Estimates for ideal, clean interfaces

| formula | method | remark | work of separation [J/m²] |
|---|---|---|---|
| rhombohedral RbDyO2(0001) covered by cubic HfRu(111) | estimated r2SCAN+rVV10 | this method failed a lab check: work of separation | 0.4 |
| cubic TmMg(100) covered by cubic RuAl(110) | estimated r2SCAN+rVV10 | - | 3.4 |
| cubic RbI(100) covered by cubic LaTe(100) | estimated r2SCAN+rVV10 | this method failed a lab check: work of separation | 0.3 |
| Pm-3m HoHg(100) on Fm-3m InTe(111) | estimated r2SCAN+rVV10 | - | 2.5 |
| P4/nmm ZrS(001) on Fm-3m Th(111) | estimated r2SCAN+rVV10 | - | 1.6 |
| trigonal Pr2O3(0001) covered by rhombohedral KErTe2(0001) | estimated r2SCAN+rVV10 | - | 0.2 |
| I41/amd Mo2N(001) on P-6m2 ZrTe(10-10) | estimated r2SCAN+rVV10 | - | 1.3 |
| I41/amd YSi2(001) on P-6m2 ZrTe(10-10) | estimated r2SCAN+rVV10 | - | 0.8 |
| rhombohedral MgB9N(0001) covered by rhombohedral Zr3O(0001) | estimated r2SCAN+rVV10 | this method failed a lab check: work of separation | 3.7 |
| L12 Ni3Si(110) covered by cubic LaS(100) | estimated r2SCAN+rVV10 | - | 2.6 |
| tetragonal V5Si3(100) covered by hexagonal Ru(0001) | estimated r2SCAN+rVV10 | - | 5.3 |
| I4/mmm Pa(101) on P4/mmm NbRu(111) | estimated r2SCAN+rVV10 | - | 5.2 |